Compound  Symmetry  Theory  Predicted electronic band gap [eV]
Co2 Hf1 Si2  Pbcm  ML-r2SCAN  0.0
Hf18ZnGa2Mo3  C2/m  ML-r2SCAN  0.0